Estimated by a model fitted to DFT

I41/amd WB(001) on Pm-3m TiTc(100) | surrogate r2SCAN+rVV10 | work per unit area to separate the interface into two free surfaces 6.21 J/m²
cubic Fe(110)/tetragonal LaOF(101) | surrogate r2SCAN+rVV10 (remark: this method failed a lab check: work of separation) | work per unit area to separate the interface into two free surfaces 1.29 J/m²
Fm-3m Pd(111) on Pm-3n V3Si(110) | surrogate r2SCAN+rVV10 | work per unit area to separate the interface into two free surfaces 5.12 J/m²
Ibam Na3AgO2(001) on P42/nmc HfO2(100) | surrogate r2SCAN+rVV10 | work per unit area to separate the interface into two free surfaces 1.16 J/m²
Pm-3m ZrRh3(110) on F-43m AlAs(110) | surrogate r2SCAN+rVV10 (remark: this method failed a lab check: work of separation) | work per unit area to separate the interface into two free surfaces 3.37 J/m²
tetragonal CoPt(100)/orthorhombic YGe(010) | surrogate r2SCAN+rVV10 | work per unit area to separate the interface into two free surfaces 3.52 J/m²
Fm-3m Pd(111) on I4/mcm CuAl2(211) | surrogate r2SCAN+rVV10 | work per unit area to separate the interface into two free surfaces 4.42 J/m²
Ia-3 Gd2O3(110) on Pnna GeAsSe(001) | surrogate r2SCAN+rVV10 | work per unit area to separate the interface into two free surfaces 0.6 J/m²
CsCl-type ErMg(100)/tetragonal Ta2B(101) | surrogate r2SCAN+rVV10 | work per unit area to separate the interface into two free surfaces 3.39 J/m²
Pm-3m NdCd(110) on I4/mcm Ir3Si(101) | surrogate r2SCAN+rVV10 | work per unit area to separate the interface into two free surfaces 3.75 J/m²
trigonal Tm2O2S(0001)/orthorhombic PtF4(110) | surrogate r2SCAN+rVV10 | work per unit area to separate the interface into two free surfaces 1.14 J/m²
P4/mmm NbRu(101) on Pnma Cr3C2(101) | surrogate r2SCAN+rVV10 | work per unit area to separate the interface into two free surfaces 4.91 J/m²
cubic PtAl(111)/trigonal Zr5Te6(10-10) | surrogate r2SCAN+rVV10 | work per unit area to separate the interface into two free surfaces 2.22 J/m²
orthorhombic ZnCl2(110)/rhombohedral RbErS2(10-11) | surrogate r2SCAN+rVV10 | work per unit area to separate the interface into two free surfaces 0.73 J/m²
F-43m ZnS(100) on I4/mcm Ba3TiS5(001) | surrogate r2SCAN+rVV10 | work per unit area to separate the interface into two free surfaces 0.85 J/m²
P63/mmc Ti2AlN(0001) on P4/mbm Hf3Si2(111) | surrogate r2SCAN+rVV10 | work per unit area to separate the interface into two free surfaces 4.27 J/m²
I41/a CaWO4(001) on P63mc AlN(11-20) | surrogate r2SCAN+rVV10 | work per unit area to separate the interface into two free surfaces 2.34 J/m²
hexagonal NiSb(10-11)/hexagonal Mg(0001) | surrogate r2SCAN+rVV10 | work per unit area to separate the interface into two free surfaces 1.94 J/m²
hexagonal NbAu2(11-20)/orthorhombic CrB(111) | surrogate r2SCAN+rVV10 | work per unit area to separate the interface into two free surfaces 3.94 J/m²
trigonal Pr2O2S(0001)/hexagonal WSe2(0001) | surrogate r2SCAN+rVV10 | work per unit area to separate the interface into two free surfaces 0.35 J/m²
interface between Zr(0001) and NbSi2(0001) (C40 type) | surrogate r2SCAN+rVV10 (remark: this method has passed no lab check, and failed one on pairs that react) | reversible work per unit area to separate the interface into two free surfaces 4.2 J/m²
I4/mcm Cr5B3(112) on F-43m ScPdSb(110) | surrogate r2SCAN+rVV10 (remark: this method failed a lab check: work of separation) | work per unit area to separate the interface into two free surfaces 3.02 J/m²
tetragonal TaTe4(100)/orthorhombic CaBr2(010) | surrogate r2SCAN+rVV10 (remark: this method failed a lab check: work of separation) | work per unit area to separate the interface into two free surfaces 0.18 J/m²
CsCl-type YAg(111)/tetragonal Ti3Ge(110) | surrogate r2SCAN+rVV10 | work per unit area to separate the interface into two free surfaces 2.35 J/m²
tetragonal NbP(101)/hexagonal Pm(0001) | surrogate r2SCAN+rVV10 | work per unit area to separate the interface into two free surfaces 3.49 J/m²
anti-ThCr2Si2-type Gd2BiO2(103)/hexagonal BaAg5(10-10) | surrogate r2SCAN+rVV10 | work per unit area to separate the interface into two free surfaces 1.15 J/m²
tetragonal ZrS(001)/tetragonal Ca4As2O(001) | surrogate r2SCAN+rVV10 (remark: this method failed a lab check: work of separation) | work per unit area to separate the interface into two free surfaces 0.43 J/m²
interface between Ni(111) and Ti-ended CaTiO3(010) (orthorhombic perovskite type) | surrogate r2SCAN+rVV10 (remark: this method failed a lab check: a work of adhesion's change between two substrates) | reversible work per unit area to separate the interface into two free surfaces 1.52 J/m²
cubic PbS(111)/rhombohedral SrZrN2(10-14) | surrogate r2SCAN+rVV10 | work per unit area to separate the interface into two free surfaces 0.81 J/m²
cubic ScAl3(100)/hexagonal PdTe(10-10) | surrogate r2SCAN+rVV10 | work per unit area to separate the interface into two free surfaces 1.97 J/m²
I41/amd Mo2N(001) on R-3m LiPb(10-11) | surrogate r2SCAN+rVV10 | work per unit area to separate the interface into two free surfaces 1.98 J/m²
tetragonal NdOBr(001)/B1 LiF(100) | surrogate r2SCAN+rVV10 | work per unit area to separate the interface into two free surfaces 0.21 J/m²